* Li3NbO4(100)/Ge(100) heterointerface: ML-r²SCAN+rVV10 with HSE06 band edges valence band offset of the film with respect to the substrate -4.15 eV
* Be2Tm2O5/Si3Ge gate stack: ML-r²SCAN with hybrid band edges (remark: a learned potential made the glass; this method failed a lab check; 4f levels left out) conduction band discontinuity (insulator minus the semiconductor) 2.47 eV
* SiB3(010)/Cu2HgGeS4(001) heterointerface: ML-r²SCAN+rVV10 with HSE06 band edges valence band offset of the film with respect to the substrate -0.50 eV
* Li4TaV3O12 (No. 146), interchange of one V atom and one Ta atom, charge: 0: ML-r2SCAN meta-GGA close anti-site pair energy 0.48 eV
* amorphous Zr63Ti21Ta16 oxide: ML-r²SCAN+rVV10 (remark: a learned potential made the glass) mass density ρm 5.71 g/cm³
* Ba4Ce3O10 (No. 139): ML-r2SCAN meta-GGA estimated Eg 2.58 eV
* ZnAs4Se7 (Ibca), As and Zn on each other's sites, charge: 0: ML-r²SCAN+rVV10 close anti-site pair energy 0.61 eV
* Sr2Pd3Bi2 (No. 12): ML-r2SCAN meta-GGA bulk resistivity at room temperature 51 uOhm cm
* SrAuSbSe3 (No. 11): ML-HSE06 hybrid DFT estimated Eg 0.75 eV
* AuZn2GaS4 (No. 121), neutral sulfur vacancy, S-rich growth conditions: ML-r²SCAN+rVV10 E_form 2.56 eV
* CaWO4(001) (scheelite structure)/Al(111) interface: ML-r²SCAN+rVV10 (remark: this method failed a lab check) W_sep 0.57 J m⁻²
* Sc3In on O-terminated diamond(001): ML-r²SCAN with HSE06 band edges (remark: this method failed a lab check) φBn 3.26 eV
* Pa-3 PdAs2(110) on F-43m AlAs(100): ML-r²SCAN+rVV10 with HSE06 band edges (remark: this method failed a lab check) φBn 1.14 eV
* 2L-LuOI: ML-r²SCAN+rVV10 (remark: this method failed a lab check) work of separation W_sep 0.265 J m⁻²
* Ta5B6/O-terminated diamond(110) contact: ML-r²SCAN with HSE06 band edges (remark: this method failed a lab check) φBn 3.45 eV
* Ca14Ge19 (No. 167), (Ca_Ge + Ge_Ca) defect complex, charge: 0: ML-r2SCAN meta-GGA close anti-site pair energy 2.18 eV
* melilite-type Ba2CuGe2O7: ML-r²SCAN+U bulk elastic modulus 82 GPa
* glassy 91.3HfO2-8.7Ta2O5 (mol%): ML-r²SCAN with HSE06's shift (remark: a learned potential made the glass; this method failed a lab check) estimated band gap energy by the Tauc method 5.04 eV
* ZnSiO3 (No. 62), neutral oxygen vacancy, O-rich growth conditions: ML-r2SCAN meta-GGA E_form 5.69 eV
* SrLiCd2Ag3OF9 (No. 38): ML-HSE06 hybrid DFT estimated Eg 0.22 eV
* Pt3AuSn6 (R-3m): ML-r2SCAN meta-GGA bare plasma frequency ωpl 5.23 eV
* Ce3Ti5InSi4C4 (No. 12), (C_In + In_C) defect complex, charge: 0: ML-r2SCAN meta-GGA close anti-site pair energy 3.66 eV
* Rb2TeCl6(111)/CuInS2(110) stack: ML-r²SCAN+rVV10 (remark: this method failed a lab check) W_sep 0.31 J m⁻²
* Ta7MoSi16(001) surface (No. 22): ML-RPBE RPBE ΔE_ads(*H) -0.27 eV